Surrogate-model predictions for known or invented materials (not simulated directly)

* Fr2KMoCl6 in Fm-3m, No. 225: ML-r2SCAN+U+rVV10 shifted to the HSE06 gap Abbe number 31
* C12H14CdI2N2 in C2/c, No. 15: ML-r2SCAN+rVV10 shifted to the HSE06 gap Abbe number 23
* CaCd30CoO32 in P4/mmm, No. 123: ML-r2SCAN+U shifted to the HSE06 gap Abbe number 17
* K2CoF6 in Fm-3m, No. 225: ML-r2SCAN+U shifted to the HSE06 gap Abbe number 29